Values estimated by a neural network for known or invented materials (not simulated directly):

Tl2HgGeO4 (I-42m) / ML-r2SCAN+rVV10 / mean electron mass 0.54 m_e